According to ML-r2SCAN+rVV10, amorphous In45Si19Sn18Al18 oxide (remark: a learned potential made the glass) has a formation energy of -2.25 eV/atom.

According to ML-r2SCAN+rVV10, Bi$_2$As$_2$Se$_6$ (space group P2$_1$/c) has a mean lattice thermal conductivity with one isotope of each element at 300 K by the Boltzmann equation in r2SCAN of 0.79 W/(m K).

At the ML-r²SCAN level, Sn$_3$Zn$_2$In (space group Pn$\bar{3}$m) shows a formation energy of 0.14 eV per atom.

According to ML-r²SCAN, B2Si2O7 (space group C2/m) has a hole mass of 2.87 m_e.

At the ML-r²SCAN level, the (111) surface of Ac2Ir2O7 (space group Fd-3m) shows an adsorption energy of C by r2SCAN of 2.57 eV.

According to ML-r2SCAN+rVV10 with HSE06 band edges, F-43m ZnS(110) on F-43m InP(110) has a valence offset (film less substrate) of -0.92 eV.

According to ML-r²SCAN, La$_{0.72}$Y$_{0.18}$Al$_{0.1}$O$_{1.5}$ glass (remark: a learned potential made the glass) has a static dielectric constant of 23.7.

According to ML-r²SCAN, Ru in Rh at 800 K has a free energy of segregation to grain boundaries of -0.10 eV.

According to ML-r2SCAN+rVV10 with HSE06 band edges, arsenic replacing sulfur ($\mathrm{As_{S}}$) in Nb$_2$S$_9$ (space group P$\bar{1}$) (in the growth limit that most favours this defect) (remark: further charges may be stable) has a formation energy with Fermi level in mid gap of 0.63 eV.

At the ML-r2SCAN+rVV10 with HSE06 band edges level, As(0001)/1L ZrS$_3$ (remark: this method failed a lab check) shows an electron barrier of 0.16 eV.

According to ML-r²SCAN, W$_3$Ga$_2$Li$_2$TeO$_{16}$ (space group P2) has an electronic permittivity by r2SCAN of 4.41.

According to ML-r²SCAN, the (0 0 1) face of Au$_2$PdLa (space group Pmmn) has a surface energy of 0.90 J/m².

According to ML-r²SCAN, W$_2$KSbO$_8$ (space group P$\bar{1}$) has a bulk modulus of 36.0 GPa.

At the ML-r2SCAN+rVV10 level, amorphous (Ta2O5)0.738(Bi2O3)0.204(ZnO)0.058 (remark: a learned potential made the glass) shows a Young's modulus of 82 GPa.

According to ML-r2SCAN+rVV10 with HSE06 band edges, the trigonal CaMg$_2$N$_2$(0001)/hexagonal ZnO(10$\bar{1}$0) heterojunction has a valence offset (film less substrate) of 1.67 eV.

At the ML-r2SCAN+rVV10 level, ordered K$_{1.5}$Li$_{1.5}$La$_2$YSe$_6$ (space group P$\bar{1}$) shows an electron effective mass of 0.80 electron masses.